Q: What does ML-hybrid DFT (HSE06) give for the Rh_{i} defect in rhodium(III) oxide(II) (remark: further charges may be stable)?
A: The transition level above valence band (+1/0) is 1.53 eV.

Task: estimate the ML-hybrid DFT (HSE06) result for O vacancy in LuYO2(O2) (P3m1) (remark: further charges may be stable).
Answer: transition level above valence band (+1/0) 1.27 eV

Q: What does ML-hybrid DFT (HSE06) give for the Al_{Mg} defect in ordered Mg0.5Cd0.5S (P-4m2) (remark: further charges may be stable)?
A: The transition level above valence band (+1/0) is 3.12 eV.

Task: estimate the ML-hybrid DFT (HSE06) result for the S_{Cd} defect in Cd2S3Zn (Cc) (remark: further charges may be stable).
Answer: transition level above valence band (+1/0) 0.75 eV

Task: estimate the ML-hybrid DFT (HSE06) result for the V_{Al} defect in AgAlTe3Zn (Cm) (remark: further charges may be stable).
Answer: transition level above valence band (+1/0) 0.01 eV

Task: estimate the ML-r²SCAN with HSE06 band edges result for C on O's site in Al17O21N3 (P1) (remark: further charges may be stable).
Answer: transition level above valence band (+1/0) 1.92 eV

Q: What does ML-DD-RSH-CAM give for the V_{N} defect in CaMg3N4Si (Fddd) (remark: further charges may be stable)?
A: The transition level above valence band (+1/0) is 3.81 eV.

Q: What does ML-hybrid DFT (HSE06) give for the Mg_{Cu} defect in Cu2Se3Si (Cc) (remark: further charges may be stable)?
A: The transition level above valence band (+1/0) is 1.36 eV.